IrSbTe [P2_13], (100) slab, from the bulk band edges by ML-DFT-r2SCAN => ionization potential 5.24 eV
TmKO2 [P-1], (010) slab, from the bulk band edges by ML-DFT-HSE06 (remark: 4f levels left out) => ionization potential 4.10 eV
Ba2SiS4 [Ama2], (110) surface, from the bulk band edges by ML-DFT-HSE06 => ionization potential 6.59 eV
Hf2Sr3O7 [Cmc2_1], (110) slab, from the bulk band edges by ML-DFT-HSE06 => ionization potential 6.53 eV
C14H12O8S4 [P-1], (31-2) slab, from the bulk band edges by ML-r²SCAN+U => ionization potential 5.55 eV
KMgNiF6 [P-1], (010) surface, from the bulk band edges by ML-r²SCAN+U => ionization potential 7.08 eV
DyOF [F-43m], (110) surface, from the bulk band edges by ML-DFT-r2SCAN (remark: 4f levels left out) => ionization potential 5.97 eV
HfCu2Ba2S5 [C2/m], (112) slab, from the bulk band edges by ML-DFT-HSE06 => ionization potential 4.52 eV
NbNdO4 [C2/c], (11-1) slab, from the bulk band edges by ML-DFT-HSE06 (remark: 4f levels left out) => ionization potential 6.24 eV
GaAgLa2S5 [Cmc2_1], (110) slab, from the bulk band edges by ML-DFT-HSE06 => ionization potential 5.88 eV
CeSbO4 [C2/c], (010) slab, from the bulk band edges by ML-r²SCAN+U => ionization potential 4.61 eV
NaSbO3 [I4_1], (120) slab, from the bulk band edges by ML-DFT-HSE06 => ionization potential 8.00 eV
Y2Mg2O5 [P-1], (112) surface, from the bulk band edges by ML-DFT-HSE06 => ionization potential 6.57 eV
Ca5GeP2 [Pnma], (210) slab, from the bulk band edges by ML-r²SCAN+rVV10 => ionization potential 3.09 eV
In2S3 [Imm2], (010) slab, from the bulk band edges by ML-DFT-HSE06 => ionization potential 6.70 eV
Be4KAs3 [P4/mmm], (210) slab, from the bulk band edges by ML-DFT-HSE06 => ionization potential 4.09 eV